Learned estimates of DFT results (not simulated directly):

Calculations on LiPrO2 (space group P2_1/c, no. 14) (at 300 K) with ML-r2SCAN meta-GGA yield a κph ∥ c of 2.76 W/m-K.

With ML-r2SCAN+rVV10, we obtain for CdIn2Cl2F2 (space group C2/m, no. 12) (at 300 K) a κph ∥ c of 0.73 W/m-K.

With ML-r2SCAN meta-GGA, we obtain for Sr3MgNb4MoO15 (space group P31c, no. 159) (at 300 K) a κph ∥ c of 2.59 W/m-K.

Calculations on Li8PuO6 (space group R-3, no. 148) (at 300 K) with ML-r2SCAN meta-GGA yield a κph ∥ c of 3.8 W/m-K.

Calculations on Zn3FeRhO6 (space group Pmm2, no. 25) (at 300 K) with ML-r2SCAN meta-GGA yield a κph ∥ c of 17.5 W/m-K.

Calculations on BaCrO4 (space group I41/a) (at 300 K) with ML-r2SCAN meta-GGA yield a κph ∥ c of 1.14 W/m-K.

Calculations on AlFeGeO6 (space group Pmma, no. 51) (at 300 K) with ML-r2SCAN+U yield a κph ∥ c of 19.2 W/m-K.

Calculations on Sr6LuSc(BO3)6 (space group R-3, no. 148) (at 300 K) with ML-r2SCAN meta-GGA yield a κph ∥ c of 1.99 W/m-K.

Calculations on Li3TaSe4 (space group I-42m, no. 121) (at 300 K) with ML-r2SCAN+rVV10 yield a κph ∥ c of 2.44 W/m-K.

With ML-r2SCAN+U, we obtain for Ca2CoF6 (space group Cmce, no. 64) (at 300 K) a κph ∥ c of 4.2 W/m-K.

Calculations on SrTi5O11 (space group Pnma) (at 300 K) with ML-r2SCAN meta-GGA yield a κph ∥ c of 2.53 W/m-K.

Calculations on LaY3Se4O2 (space group C2) (at 300 K) with ML-r2SCAN meta-GGA yield a κph ∥ c of 1.93 W/m-K.

With ML-r2SCAN+U, we obtain for Ba2LaTiNb2Sb4O19 (space group C2) (at 300 K) a κph ∥ c of 1.81 W/m-K.

Calculations on La6AlCr2GaS14 (space group I222, no. 23) (at 300 K) with ML-r2SCAN meta-GGA yield a κph ∥ c of 1.12 W/m-K.

Calculations on MgNiHfSe4 (space group Imma, no. 74) (at 300 K) with ML-r2SCAN meta-GGA yield a κph ∥ c of 2.88 W/m-K.

Calculations on SrMgSi (space group Pnma, no. 62) (at 300 K) with ML-r2SCAN meta-GGA yield a κph ∥ c of 3.11 W/m-K.

With ML-r2SCAN meta-GGA, we obtain for LiGaSiO4 (space group Pbcn, no. 60) (at 300 K) a κph ∥ c of 5.9 W/m-K.

Calculations on Fr3Sc2Br9 (space group R-3c, no. 167) (at 300 K) with ML-r2SCAN+rVV10 yield a κph ∥ c of 0.42 W/m-K.

With ML-r2SCAN meta-GGA, we obtain for Cd2GeSnP4 (space group I-4) (at 300 K) a κph ∥ c of 14.0 W/m-K.

Calculations on Ti3Mn6PdO20 (space group I-4) (at 300 K) with ML-r2SCAN meta-GGA yield a κph ∥ c of 9.9 W/m-K.

With ML-r2SCAN+rVV10, we obtain for Ba3Sn2As4 (space group C2/c) (at 300 K) a κph ∥ c of 1.25 W/m-K.

Calculations on VP2O7 (space group P2_1, no. 4) (at 300 K) with ML-r2SCAN+U yield a κph ∥ c of 3.23 W/m-K.

Calculations on Cu2CdGeHfS3 (space group Cm) (at 300 K) with ML-r2SCAN meta-GGA yield a κph ∥ c of 1.83 W/m-K.

Calculations on KCo(SeO4)F (space group P-1, no. 2) (at 300 K) with ML-r2SCAN+U yield a κph ∥ c of 1.32 W/m-K.